Task: estimate the ML-HSE06 result for hexagonal W₃MoSe₂S₆ (space group P-6m2).
Answer: optical permittivity ε_opt 11.0

Task: estimate the ML-HSE06 result for triclinic BaZr₆O₁₃ (space group P-1).
Answer: optical permittivity ε_opt 4.09

Q: What does ML-PBEsol+U give for cubic Ba₂PuTiO₆ (space group Fm-3m)?
A: The optical permittivity ε_opt is 6.06.

Q: What does ML-r²SCAN and r²SCAN+rVV10 give for K2Y2PuS6 (space group C2/m)?
A: The optical permittivity ε_opt is 4.77.